Machine-learning estimates, not calculations

Calculations on Fm-3m Ag(110) on Fd-3m LaPt2(110) with ML-r2SCAN+rVV10 yield a work of separation of 2.12 J/m².
Calculations on Fd-3m MgRh2O4(100) on I-42m Cu2HgSiTe4(001) with ML-r2SCAN+rVV10 yield a work of separation of 1.5 J/m².
Calculations on PtIn2(111) on a strontium tungstate (001) substrate with ML-r2SCAN+rVV10 (remark: this method failed a lab check: work of separation) yield a work of separation of 0.49 J/m².
Calculations on SrHg(100) on a tungsten disilicide (110) substrate with ML-r2SCAN+rVV10 yield a work of separation of 2.08 J/m².
With ML-r2SCAN+rVV10, we obtain for P6/mmm YSi2(11-20) on R-3c Al2O3(0001) (remark: this method failed a lab check: work of separation) a work of separation of 1.33 J/m².
With ML-r2SCAN+rVV10, we obtain for Hf5Al3N(10-11) on a SrMg(110) substrate a work of separation of 1.91 J/m².
Calculations on germanium(111) on a sodium oxide (111) substrate with ML-r2SCAN+rVV10 yield a work of separation of 0.57 J/m².
Calculations on P4/mmm MnPt(110) on F-43m AlP(110) with ML-r2SCAN+rVV10 (remark: this method failed a lab check: work of separation) yield a work of separation of 2.07 J/m².
Calculations on Hf3Te2(001) on a tantalum phosphide (001) substrate with ML-r2SCAN+rVV10 yield a work of separation of 1.91 J/m².
With ML-r2SCAN+rVV10, we obtain for Cmcm Zr3AlN(001) on P63mc GaN(11-20) (remark: this method failed a lab check: work of separation) a work of separation of 2.63 J/m².
With ML-r2SCAN+rVV10, we obtain for Pd3S(001) on a palladium(100) substrate a work of separation of 2.74 J/m².
With ML-r2SCAN+rVV10, we obtain for lead zirconate (100) on a NdPdBi(110) substrate a work of separation of 1.22 J/m².
With ML-r2SCAN+rVV10, we obtain for sodium(110) on a zirconium diselenide (0001) substrate (remark: this method failed a lab check: work of separation) a work of separation of 1.22 J/m².
With ML-r2SCAN+rVV10, we obtain for TbHg(100) on an orthorhombic bismuth vanadate (010) substrate (remark: this method failed a lab check: work of separation) a work of separation of 3.18 J/m².
Calculations on tantalum hemicarbide (0001) on a calcium(110) substrate with ML-r2SCAN+rVV10 yield a work of separation of 1.91 J/m².
With ML-r2SCAN+rVV10, we obtain for P63/mmc Mo2GaC(10-12) on P42/mnm NiF2(100) (remark: this method failed a lab check: work of separation) a work of separation of 0.88 J/m².